Estimated by a model fitted to DFT

ML-estimated HSE06 run on bixbyite In₂O₃ (Ia3̄), S_O–Nᵢ finished: binding energy (positive if they attract) (Fermi level at mid-gap) = 0.35 eV
ML-predicted r²SCAN run on rhombohedral LaAlO₃, migration of the As interstitial, q = +5 finished: migration barrier = 2.75 eV